Learned estimates of DFT results for known or invented materials.

Calculations on cubic NaCl(100) deposited on hexagonal AlTi₄N₃(0001) with ML-r2SCAN+rVV10 (remark: this method failed a lab check) yield an interfacial work of separation of 1.0 J/m^2. Calculations on amorphous In45Mg41B14 oxide with ML-r2SCAN+rVV10 (remark: a learned potential made the glass) yield a formation energy per atom (E_form) of -2.3 eV/atom. Calculations on the Ge/AlP heterojunction grown on Si(001) with ML-HSE06 with spin–orbit coupling (remark: this method failed a lab check) yield a conduction band offset (AlP relative to Ge) of -0.5 eV. Calculations on SmTeZn₂ (Fm3̄m, #225) with ML-r2SCAN yield a formation energy of -0.6 eV/atom. Calculations on the (110) surface of Hf2AuGe4 (Cmcm) with ML-r2SCAN yield a surface energy of 1.3 J/m^2. Calculations on N substituting for S (NS) in Zn₅Te₄S (Imm2, #44) (under the most favorable growth conditions for the defect) with ML-r2SCAN+rVV10 with HSE06 band edges (remark: further charges may be stable) yield a defect formation enthalpy with the Fermi energy at midgap of 1.1 eV. With ML-r2SCAN+rVV10, we obtain for Fd-3m YNi2(110) on Pnma CaTiO3(010) (remark: this method failed a lab check) an interfacial work of separation of 2.5 J/m^2. Calculations on a (110)-oriented K₅NbO₅ surface (Pbcm, #57) with an ML model of the study of adsorption in HSE06+D4 (starting from r2SCAN's structures) yield a HSE06-D4 adsorption energy of OH of 0.3 eV.